Estimated by a model fitted to DFT

{"formula": "4H-SiC", "case": "substitutional Sn on the C site paired with Bi occupying one Si site at nearest-neighbour distance", "xc": "ML-estimated HSE06", "binding energy when E_F lies at the valence band's top [eV]": -0.61}